Estimated by a model fitted to DFT

[surrogate HSE06] monoclinic ZrO2 (space group P21/c), 1NN complex of the La-on-Zr substitution with one I atom in place of a host O atom: binding energy, neutral complex from neutral partners = 4.79 eV
[estimated HSE06] SiGe, ordered as zinc blende (the real alloy is random), one Nb atom in place of a host Ge atom paired with the S-on-Ge substitution at nearest-neighbour distance: binding energy for Nb_Ge(0) + S_Ge(+1) → Nb_Ge–S_Ge(+1) = 0.7 eV
[ML-HSE06] wurtzite ZnO (space group P63mc), Be_i-Zn_i pair: binding energy (positive if they attract) (Be_i(+2) + Zn_i(+2) → Be_i–Zn_i(+4)) = -1.63 eV
[ML-predicted HSE06] zinc-blende GaP, nearest-neighbour pair of a vacancy left by a missing Ga atom and substitutional Sb on the Ga site: binding energy (positive if they attract) (Sb_Ga(+2) + v_Ga(-1) → Sb_Ga–v_Ga(+1)) = 1.11 eV
[surrogate HSE06] rutile TiO2 (space group P42/mnm), Ba_Ti-Li_i complex: binding energy associated with Ba_Ti(0) + Li_i(+1) → Ba_Ti–Li_i(+1) = 0.17 eV
[estimated HSE06] alpha-quartz SiO2, complex of a C atom at an interstitial site and interstitial Fe: energy gain upon C_i(-1) + Fe_i(0) → C_i–Fe_i(-1) = 2.38 eV
[surrogate HSE06] YOF (space group R-3m), tantalum migration by the interstitial mechanism, rhombohedral, charge 0: migration barrier = 1.56 eV
[ML-HSE06] cubic Sc2O3, antimony substituting for scandium paired with an extra, interstitial fluorine atom: pair binding energy (Sb_Sc(+2) + F_i(-1) → Sb_Sc–F_i(+1)) = 0.65 eV